Calculated results with some random noise added

polar orthorhombic HfO2, La_Hf-Si_Hf complex by approximate HSE06 (remark: the host may rearrange around La_Hf–Si_Hf(+1)) -> binding energy of the pair in charge state +1 0.68 eV
α-Al2O3 (R-3c), C substituting for Al and Cl on the O sublattice side by side by approximate HSE06 (remark: C_Al–Cl_O can rearrange into a lower defect) -> +1/0 charge-state transition energy above the VBM 4.95 eV
monoclinic ZrO2 (P21/c), F_i defect paired with Mg substituting for Zr at nearest-neighbour distance by approximate HSE06 (remark: Mg_Zr–F_i can rearrange into a lower defect; F_i can rearrange into a lower defect) -> binding energy (positive if they attract) (Fermi level at the conduction band's bottom) -0.13 eV
beta-Ga2O3 (C2/m), C_O-Ge_Ga pair by approximate HSE06 (remark: the host may rearrange around C_O–Ge_Ga(+7); C_O–Ge_Ga(+7) may not be converged; C_O(+5) may not be converged) -> reaction energy gain for C_O(+5) + Ge_Ga(+1) + h⁺ → C_O–Ge_Ga(+7) -0.53 eV